Estimated by a model fitted to DFT

Y2BiO2(101)/Cu6Sn5(100) / surrogate r²SCAN+rVV10 / work of interfacial separation 1.18 J/m2
Ni2In3(10-10)/NbBO4(110) / surrogate r²SCAN+rVV10 (remark: this method failed a lab check: work of separation) / work of interfacial separation 1.13 J/m2
Sc(0001) on Ni2B(112) / surrogate r²SCAN+rVV10 (remark: this method has passed no lab check, and failed one on pairs that react) / work of separation (WoS) 4.26 J/m2
Ta3B2(110)/tetragonal HfO2(100) / surrogate r²SCAN+rVV10 (remark: this method failed a lab check: work of separation) / work of interfacial separation 2.41 J/m2
Bi(0001) on MgWO4(−111) / surrogate r²SCAN+rVV10 (remark: this method failed a lab check: a work of adhesion's change between two substrates) / work of separation (WoS) 0.33 J/m2
HfRu(111)/Cu2HgGeS4(001) / surrogate r²SCAN+rVV10 (remark: this method failed a lab check: work of separation) / work of interfacial separation 2.76 J/m2
R-3m Ba3V2O8(01-12) on F-43m InSb(110) / surrogate r²SCAN+rVV10 / work of interfacial separation 0.35 J/m2
Ho(10-11)/MoGe2(001) / surrogate r²SCAN+rVV10 / work of interfacial separation 3.61 J/m2
Pt3Ge(112)/ZnSe(110) / surrogate r²SCAN+rVV10 (remark: this method failed a lab check: work of separation) / work of interfacial separation 1.14 J/m2
SiC(100) (F-43m)/cubic CuI(100) / surrogate r²SCAN+rVV10 / work of interfacial separation 2.14 J/m2
Rh(001) on IrO2(101) / surrogate r²SCAN+rVV10 (remark: this method has passed no lab check, and failed one on pairs that react) / work of separation (WoS) 3.36 J/m2
TiRu(111)/cubic ZnS(110) / surrogate r²SCAN+rVV10 (remark: this method failed a lab check: work of separation) / work of interfacial separation 2.25 J/m2
Mo(110) on Ta-terminated tungsten carbide-type TaN(0001) / surrogate r²SCAN+rVV10 (remark: this method has passed no lab check, and failed one on pairs that react) / work of separation (WoS) 6.48 J/m2
P2/c InNbO4(010) on I-4 ZnGa2Se4(001) / surrogate r²SCAN+rVV10 / work of interfacial separation 0.86 J/m2
TbAs(100)/orthorhombic SrZrO3(010) / surrogate r²SCAN+rVV10 (remark: this method failed a lab check: work of separation) / work of interfacial separation 1.64 J/m2
Pt3Ge2(100)/PtCoO2(0001) / surrogate r²SCAN+rVV10 / work of interfacial separation 4.62 J/m2
TaB(010)/cubic CsPbBr3(110) / surrogate r²SCAN+rVV10 (remark: this method failed a lab check: work of separation) / work of interfacial separation 1.65 J/m2
Ni3Sn4(001)/Cr2AlC(0001) / surrogate r²SCAN+rVV10 / work of interfacial separation 3.64 J/m2
Ba3SnO(110)/hexagonal MoTe2(0001) / surrogate r²SCAN+rVV10 (remark: this method failed a lab check: work of separation) / work of interfacial separation 0.56 J/m2
MnPS3(001)/6H SiC(0001)A / surrogate r²SCAN+rVV10 / work of interfacial separation 1.27 J/m2
AlB2-type YSi2(10-11)/Al(111) / surrogate r²SCAN+rVV10 / work of interfacial separation 1.42 J/m2
P4/nmm ZrS(001) on F-43m CuCl(110) / surrogate r²SCAN+rVV10 (remark: this method failed a lab check: work of separation) / work of interfacial separation 0.53 J/m2
Tm(10-10)/hexagonal GaN(11-20) / surrogate r²SCAN+rVV10 (remark: this method failed a lab check: work of separation) / work of interfacial separation 3.19 J/m2
Nb3Sn(111)/Rb2O(111) / surrogate r²SCAN+rVV10 (remark: this method failed a lab check: work of separation) / work of interfacial separation 0.42 J/m2
Cmc21 WP2(010) on Imm2 SrSi6N8(100) / surrogate r²SCAN+rVV10 (remark: this method failed a lab check: work of separation) / work of interfacial separation 2.02 J/m2
PtIn2(110)/AlB2(10-11) / surrogate r²SCAN+rVV10 / work of interfacial separation 1.78 J/m2
Pd4S(100)/SrCu2O2(100) / surrogate r²SCAN+rVV10 (remark: this method failed a lab check: work of separation) / work of interfacial separation 2.05 J/m2
ZnGa2Te4(100)/ZnTe(100) / surrogate r²SCAN+rVV10 / work of interfacial separation 0.68 J/m2
WC(11-20)/ScAl3N4(010) [wurtzite (11-20)] / surrogate r²SCAN+rVV10 (remark: this method failed a lab check: work of separation) / work of interfacial separation 2.76 J/m2
δ-NbN(100)/Au(100) / surrogate r²SCAN+rVV10 / work of interfacial separation 1.74 J/m2
NbAu2(11-20)/NaF(100) / surrogate r²SCAN+rVV10 (remark: this method failed a lab check: work of separation) / work of interfacial separation 0.73 J/m2
Fm-3m Ag(110) on Fm-3m ThP(100) / surrogate r²SCAN+rVV10 / work of interfacial separation 1.83 J/m2